README: all listed values are machine-learned estimates of what the stated method would give and should not be cited as calculations or measurements. Some random noise has been added.

System: ZrO2(001) (tetragonal zirconia type) covered first with 1.0e15 atoms/cm² of sulfur and then with Pt(111) (remark: this method failed a lab check: a work of adhesion's change between two substrates); functional: ML-predicted r2SCAN+rVV10; relaxed work of separation (cost per unit area of detaching the film, with the impurity on the more favourable face): 0.3 J m⁻².
The ML-predicted r2SCAN result for the work of adhesion (energy per area to part the interface into relaxed surfaces, leaving the impurity where the energy is lower) of the CuAu(101)-on-rhombohedral oxyfluoride-structured YOF(0001) interface carrying 8.9e14 atoms/cm² of hydrogen (remark: not checked against measurements) is about 0.3 J m⁻².
ML-predicted r2SCAN+rVV10 relaxed adhesion energy (work per area to split the interface, minimized over which surface keeps the impurity) for a film of CuAu(101) on Si-ended X1 oxyorthosilicate-structured La2SiO5(010) with boron at 12.9 atoms per nm² at the interface (remark: this method failed a lab check: a work of adhesion's change between two substrates): about 1.09 J m⁻².
In the ML-predicted r2SCAN description of Pd(001) deposited over 9.8 atoms/nm² of aluminum on B-ended CuAl2-structured Mo2B(001) (remark: not checked against measurements), the relaxed separation work (lower of the values for leaving the impurity on the film or on the substrate) is 2.9 J m⁻².
With exchange and correlation described by ML-predicted r2SCAN+rVV10, the relaxed work of adhesion for the Co(0001)/fluorite-structured ThO2(111) interface after the addition of 4.2e14 boron atoms per square centimetre (remark: this method failed a lab check: a work of adhesion's change between two substrates) is about 1.54 J m⁻².
The ML-predicted r2SCAN+rVV10 number for the work of separation after relaxation of the Sb(0001)-on-Mo-ended cubic perovskite-structured SrMoO3(001) interface carrying hydrogen at a dose of 7.2e14 cm^-2 (remark: this method has passed no lab check, and failed one on pairs that react) is 0.7 J m⁻².
